Estimates, from a fitted model

For each compound: ML-estimated Debye temperature [K]; ML-estimated formation enthalpy [eV per atom]
MnAl2, 527 -0.22
Ga10Ag, 252 -0.05
LuPtCu4, 272 -0.38
Cu2Tl2Se3O12, 246 -0.8
Cd0.8Mg0.2, 189 -0.03
Pr0.98Sb0.81Se0.0605Te1.1495, 220 -1.4
YFeGe3, 314 -0.49
NdZr3, 239 -0.05
BaBe2As2, 348 -0.74
La3V4Ga13, 340 -0.44
Ir3Pd5C2, 274 0.05
CuCoP0.9Sb0.1, 378 -0.34
Ta3Ir, 330 -0.47
TbMgRh, 227 -0.62
RbRu2As2, 219 -0.46
LuGeGa, 276 -0.64
Cr0.63Ru0.37, 460 0.04
Be3Fe2Si6S18, 348 -0.9
Hf0.832Rh0.208Mn1.06P0.9, 383 -1.0
AlGaMo (Cmcm, #63), 477 -0.29
Zn2K8S3N2O12, 315 -1.8
Co17Y2, 385 -0.11
SrNiBi2, 184 -0.50
AlBFe, 674 -0.33
TbMn4Re, 307 -0.10
Cr2O, 537 -1.1
Sr2YbMn16, 319 -0.03
Sr8Al5.4Si40.6, 446 -0.22
Y5In6PdPt3, 241 -0.9
ErRh3C2, 365 -0.42
TaGaPd2, 190 -0.51
CaIr, 231 -0.29